crystal, space group, case, theory, remark, result
junction between NaNbO3 and KTa0.5Nb0.5O3 (substrate: LaScO3(001)), -, -, an ML model of a dielectric-dependent hybrid + SOC, this method failed a lab check, conduction band offset of KTa0.5Nb0.5O3 with respect to NaNbO3 0.1 eV
MgBa3Sb2O9(10-10) surface, P6_3/mmc, from the bulk band edges, ML-hybrid DFT (HSE06), -, E_vac − E_VBM 5.4 eV
FeGeS, P1, -, ML-r²SCAN+rVV10, -, "average lattice thermal conductivity κ_L at room temperature without isotope scattering (Boltzmann transport equation, r2SCAN) 14 W/(m·K)"
monolayer GaSe on Cu3Au(111), -, -, ML-r²SCAN+rVV10 with HSE06 band edges, this method failed a lab check, Schottky barrier height for electrons 0.8 eV